Estimated by a model fitted to DFT

crystal & space group & system & method & result \\
\hline
monoclinic HfO2 & - & Mn atom at an interstitial site beside Zr in place of one Hf atom & surrogate HSE06 & binding energy (positive if they attract) (between neutral defects) 0.08 eV \\
crystalline InGaZnO4, with Ga and Zn ordered in rows & - & nearest-neighbor pair of an extra, interstitial hydrogen atom and manganese substituting for indium & ML-estimated HSE06 & binding energy (positive if they attract) (between neutral defects) 0.19 eV \\
zinc-blende ZnS & F-43m & Ag on Zn's site next to Li on Zn's site & estimated HSE06 & energy lowering upon pairing, Ag_Zn(-1) + Li_Zn(-1) → Ag_Zn–Li_Zn(-2) -0.4 eV \\
zinc-blende CdTe & - & Ag_Cd-W_Cd pair & ML-predicted HSE06 & binding energy of the pair in charge state -1 0.03 eV \\
alpha-quartz GeO2 & - & nearest-neighbour configuration of the Hf-on-Ge substitution and B on the Ge sublattice & ML-predicted HSE06 & binding energy (positive if they attract) (B_Ge(-1) + Hf_Ge(0) → B_Ge–Hf_Ge(-1)) 0.28 eV \\
zinc-blende InP & - & C_P substitution paired with a Cl atom at an interstitial site & estimated HSE06 & binding energy in the neutral charge state 1.96 eV \\
diamond-cubic Ge & Fd-3m & first-neighbour pair formed by Lu at a site normally held by Ge and Te on the Ge sublattice & ML-HSE06 & neutral complex dissociation energy 1.78 eV \\
wurtzite ZnO & - & P at a Zn site beside Cu at a Zn site & surrogate HSE06 & fixed-charge binding energy (q = +1) 0.42 eV \\
HfSiO4 & I41/amd & Ag on Hf's site next to Sn on Si's site & ML-predicted HSE06 & binding energy (attraction positive) for Ag_Hf(-3) + Sn_Si(0) → Ag_Hf–Sn_Si(-3) 0.2 eV \\
ZB GaAs & - & Sc_Ga-Si_Ga complex & ML-estimated HSE06 & binding energy at E_F = mid-gap 0.03 eV \\
Hf0.5Zr0.5O2 in hafnia's polar orthorhombic form, with Hf and Zr in alternate (001) planes & - & Be on Hf's site next to a vacancy of Hf & surrogate HSE06 & binding energy of the pair in charge state -4 0.53 eV \\
silicon & - & interstitial Fe next to interstitial Li & ML-estimated HSE06 & equilibrium binding energy at the conduction band's bottom 0.17 eV \\
diamond & - & B on C's site next to Te on C's site & surrogate HSE06 & binding energy (positive if they attract) (Fermi level at mid-gap) 2.92 eV \\
4H-SiC & - & Au at a site normally held by C and Ga on the Si sublattice on neighbouring sites & estimated HSE06 & charge-conserving binding energy for Au_C(+1) + Ga_Si(-1) → Au_C–Ga_Si(0) 1.18 eV \\
bixbyite In2O3 & Ia-3 & interstitial Cr immediately neighbouring one F atom in place of a host O atom & surrogate HSE06 & binding energy (positive if they attract) (between neutral defects) 0.12 eV \\
wurtzite GaN & - & single La atom replacing Ga immediately neighbouring a single Li atom replacing Ga & ML-HSE06 & binding energy (positive if they attract) (La_Ga(0) + Li_Ga(-1) → La_Ga–Li_Ga(-1)) 0.63 eV \\
cubic Sc2O3 & Ia-3 & one Mg atom in place of a host Sc atom next to the K-on-Sc substitution & ML-estimated HSE06 & association energy for K_Sc(-2) + Mg_Sc(-1) → K_Sc–Mg_Sc(-3) -0.21 eV \\
α-quartz SiO2 & - & vacancy of Si next to interstitial K & ML-predicted HSE06 & binding energy in the neutral charge state 6.55 eV \\
zinc-blende GaP & F-43m & single Na interstitial directly beside substitutional O on the P site & estimated HSE06 & binding energy with the Fermi level at the conduction band's bottom 1.05 eV \\
2H-MoS2 & - & Br on S's site next to O on S's site & ML-predicted HSE06 & neutral binding energy 0.1 eV \\
monoclinic ZrO2 & - & complex of gallium in place of one zirconium atom and tungsten on the zirconium site & ML-HSE06 & fixed-charge binding energy (q = +1) 0.74 eV \\
rutile SnO2 & - & As_O-Y_Sn complex & ML-estimated HSE06 & association energy for As_O(+5) + Y_Sn(0) → As_O–Y_Sn(+5) 2.54 eV \\
wurtzite AlN & P63mc & first-neighbour pair formed by an extra C atom between lattice sites and B occupying one Al site & ML-predicted HSE06 & binding energy (positive if they attract) (between neutral defects) 1.86 eV \\
bulk 2H-WS2 & - & carbon replacing a sulfur atom paired with substitutional fluorine on the sulfur sublattice & surrogate HSE06 & fixed-charge binding energy (q = 0) 0.8 eV \\